Estimated by a model fitted to DFT

tetragonal PrSF(001) on a cubic Ge(100) substrate | ML-predicted r²SCAN+rVV10 | work of separation 0.89 J/m²
rhombohedral Ti2O3(11-20) on a hexagonal Pm(0001) substrate | ML-predicted r²SCAN+rVV10 | work of separation 2.3 J/m²
hexagonal VP(10-10) on a zircon-type TbPO4(110) substrate | ML-predicted r²SCAN+rVV10 (remark: this method failed a lab check: work of separation) | work of separation 0.59 J/m²
C2/c Y2GeO5(10-1) on Fm-3m BaSe(100) | ML-predicted r²SCAN+rVV10 | work of separation 1.06 J/m²
Fd-3m PrMg2(100) on P63/mmc VP(10-10) | ML-predicted r²SCAN+rVV10 | work of separation 2.64 J/m²
orthorhombic SnS(100) on a cubic AlSb(111)B substrate | ML-predicted r²SCAN+rVV10 | work of separation 0.65 J/m²
CuPd(110) deposited on TiAl-terminated antiperovskite-type Ti3AlN(001) | ML-predicted r²SCAN+rVV10 (remark: this method has passed no lab check, and failed one on pairs that react) | work of separation 3.81 J/m²
cubic LaPd3(111) on a cubic Mo3Ge(111) substrate | ML-predicted r²SCAN+rVV10 | work of separation 2.93 J/m²
hexagonal Mo2GaC(10-12) on a trigonal HfTe2(0001) substrate | ML-predicted r²SCAN+rVV10 | work of separation 1.18 J/m²
C15 PrPt2(111) on a rhombohedral In6WO12(0001) substrate | ML-predicted r²SCAN+rVV10 (remark: this method failed a lab check: work of separation) | work of separation 2.45 J/m²
Pnma FeB(001) on Pm-3m HoTl(111) | ML-predicted r²SCAN+rVV10 | work of separation 2.73 J/m²
Pm-3m VIr3(110) on R3c BiAlO3(11-20) | ML-predicted r²SCAN+rVV10 (remark: this method failed a lab check: work of separation) | work of separation 3.31 J/m²
Immm K2PtS2(011) on F-43m CdSe(100) | ML-predicted r²SCAN+rVV10 | work of separation 0.69 J/m²
anti-ThCr2Si2-type La2BiO2(103) on a tetragonal Ta2Si(101) substrate | ML-predicted r²SCAN+rVV10 | work of separation 1.91 J/m²
orthorhombic Fe3Al2Si4(010) on a cubic Li2Se(111) substrate | ML-predicted r²SCAN+rVV10 (remark: this method failed a lab check: work of separation) | work of separation 0.93 J/m²
Pt(001) deposited on Ru-terminated caesium chloride-type RuSi(111) | ML-predicted r²SCAN+rVV10 (remark: this method has passed no lab check, and failed one on pairs that react) | work of separation 4 J/m²
Imm2 Cu2GeTe3(101) on Fm-3m LaMg3(100) | ML-predicted r²SCAN+rVV10 | work of separation 2.08 J/m²
SiC(111)A [F-43m] on an orthorhombic RuAs2(001) substrate | ML-predicted r²SCAN+rVV10 | work of separation 3.23 J/m²
α-Co2Si(001) on an orthorhombic Ba3P4(010) substrate | ML-predicted r²SCAN+rVV10 (remark: this method failed a lab check: work of separation) | work of separation 1.58 J/m²
B2 PrCd(110) on a cubic HfC(100) substrate | ML-predicted r²SCAN+rVV10 | work of separation 2.03 J/m²
tetragonal Zr9S2(001) on a tetragonal InBi(001) substrate | ML-predicted r²SCAN+rVV10 | work of separation 2.5 J/m²
rutile-type IrO2(100) on a rhombohedral InF3(01-12) substrate | ML-predicted r²SCAN+rVV10 (remark: this method failed a lab check: work of separation) | work of separation 1.56 J/m²
tetragonal CoPt(101) on a H-phase Ti2AlN(0001) substrate | ML-predicted r²SCAN+rVV10 | work of separation 5.47 J/m²
Zn(0001) deposited on zircon-type ZrSiO4(100) | ML-predicted r²SCAN+rVV10 (remark: this method failed a lab check: a work of adhesion's change between two substrates) | work of separation 0.57 J/m²
rutile-type IrO2(110) on a cubic HoTe(100) substrate | ML-predicted r²SCAN+rVV10 | work of separation 2.96 J/m²
orthorhombic GdAlO3(100) on a rhombohedral KPrO2(10-14) substrate | ML-predicted r²SCAN+rVV10 | work of separation 0.99 J/m²
Fm-3m HoTe(100) on Pnnm In4Te3(010) | ML-predicted r²SCAN+rVV10 (remark: this method failed a lab check: work of separation) | work of separation 0.52 J/m²
orthorhombic WTe2(001) on a monoclinic CuNbO3(110) substrate | ML-predicted r²SCAN+rVV10 (remark: this method failed a lab check: work of separation) | work of separation 0.45 J/m²
Fm-3m CaF2(111) on R-3m Ba3As2O8(0001) | ML-predicted r²SCAN+rVV10 | work of separation 0.34 J/m²
hexagonal Nb2GaC(0001) on a rhombohedral B13C2(01-12) substrate | ML-predicted r²SCAN+rVV10 | work of separation 4.83 J/m²
Fm-3m TiC(100) on Pmmn Cu3Al(021) | ML-predicted r²SCAN+rVV10 | work of separation 1.93 J/m²
Cu3Au-type VIr3(111) on a hexagonal Pt2Si3(0001) substrate | ML-predicted r²SCAN+rVV10 | work of separation 3.63 J/m²